Machine-learning estimates, not calculations

Formula & Theory & Remark & Work of separation [J/m²] \\
\hline
tetragonal PrSF (001) with a tetragonal Sn (100) overlayer & ML-estimated r²SCAN+rVV10 & this method failed a lab check: work of separation & 0.56 \\